Estimated by a model fitted to DFT

Task: estimate the ML-predicted r2SCAN+rVV10 result for an Ag(111) (Fm-3m)/Hf(10-11) (P63/mmc) stack.
Answer: work of separation 3.01 J m⁻²

Task: estimate the ML-predicted r2SCAN+rVV10 result for a Hf(0001) (P63/mmc)/SnO(001) (P4/nmm) stack (remark: this method failed a lab check: work of separation).
Answer: work of separation 1.56 J m⁻²

Q: What does ML-predicted r2SCAN+rVV10 give for Pt(111) on NbN(001) (rock salt structure) (remark: this method has passed no lab check, and failed one on pairs that react)?
A: The work of separation is 3.5 J m⁻².

Q: What does ML-predicted r2SCAN+rVV10 give for a Bi2Te3(0001) (R-3m)/CaGa4O7(20-1) (C2/c) stack?
A: The work of separation is 0.32 J m⁻².

Q: What does ML-predicted r2SCAN+rVV10 give for F-43m GaAs(111)A on F-43m InP(111)A?
A: The work of separation is 1.67 J m⁻².

Q: What does ML-predicted r2SCAN+rVV10 give for Im-3m V(100) on Fd-3m PrMg2(110)?
A: The work of separation is 2.8 J m⁻².

Q: What does ML-predicted r2SCAN+rVV10 give for P4/mmm MnPt(110) on Fm-3m Pt(100)?
A: The work of separation is 4.56 J m⁻².

Q: What does ML-predicted r2SCAN+rVV10 give for a CrB4(001) (Pnnm)/Cd(0001) (P63/mmc) stack?
A: The work of separation is 1.87 J m⁻².

Q: What does ML-predicted r2SCAN+rVV10 give for a CuTe(001) (Pmmn)/La2O2S(01-11) (P-3m1) stack (remark: this method failed a lab check: work of separation)?
A: The work of separation is 0.36 J m⁻².

Task: estimate the ML-predicted r2SCAN+rVV10 result for a MoO2(001) (P42/mnm)/TbZn(110) (Pm-3m) stack.
Answer: work of separation 3.18 J m⁻²

Q: What does ML-predicted r2SCAN+rVV10 give for a NiB(010) (Cmcm)/MoN(10-11) (P63mc) stack?
A: The work of separation is 2.78 J m⁻².

Task: estimate the ML-predicted r2SCAN+rVV10 result for Al3Sc(111) on N-ended Ta2N(11−21) (ε-Fe2N structure) (remark: this method has passed no lab check, and failed one on pairs that react).
Answer: work of separation 2.39 J m⁻²

Q: What does ML-predicted r2SCAN+rVV10 give for P6/mmm YSi2(10-10) on Pm-3m HoRh(100)?
A: The work of separation is 4.02 J m⁻².

Task: estimate the ML-predicted r2SCAN+rVV10 result for a Cu2HgGeS4(001) (I-42m)/KN3(112) (I4/mcm) stack.
Answer: work of separation 0.47 J m⁻²

Task: estimate the ML-predicted r2SCAN+rVV10 result for Fm-3m Ag(110) on Pm-3m HoTl(100).
Answer: work of separation 2.48 J m⁻²

Q: What does ML-predicted r2SCAN+rVV10 give for a ZrTe5(010) (Cmcm)/Rh(100) (Fm-3m) stack?
A: The work of separation is 1.91 J m⁻².